{"formula": "InSb3Te6", "sg": "Cm", "xc": "ML-r2SCAN and r2SCAN+rVV10", "birefringence δ": 1.268}